{"formula": "In3Ru2", "sg": "P-3m1, trigonal", "xc": "ML-r²SCAN+rVV10", "formation energy [eV atom⁻¹]": -0.01}
{"formula": "Fd-3m ZnGa2O4(100) on P63/mmc MoTe2(0001), fit 2", "xc": "ML-r²SCAN+rVV10 with HSE06 band edges", "ΔE_v (film relative to the substrate) [eV]": -3.35}
{"formula": "Tl6Ca3Na3H2F13", "sg": "R3m, rhombohedral", "xc": "ML-HSE", "estimated band gap [eV]": 4.17}
{"formula": "SnGa2Co2Pt2Ge(010) slab", "sg": "Pmmm, orthorhombic", "xc": "ML-r²SCAN", "specific surface energy [J/m²]": 1.13}
{"formula": "Ir2FeW", "sg": "Cmcm, orthorhombic", "case": "Vac_Fe migration, path: the easiest", "xc": "ML-r²SCAN on a learned potential's paths", "migration energy [eV]": 1.96}
{"formula": "La2Hf15Bi4P6", "sg": "Cmcm", "xc": "ML-GGA-PBEsol", "estimated band gap [eV]": 0.00}
{"formula": "TbKGeSe4(101) slab", "sg": "P2_1, monoclinic", "xc": "ML-r²SCAN", "remark": "4f levels left out", "valence band maximum below the vacuum level [eV]": 5.22}
{"formula": "amorphous Si0.7Y0.15Mg0.15O0.963N0.542", "xc": "an ML model of a learned potential", "mass per unit volume [g/cm³]": 3.15}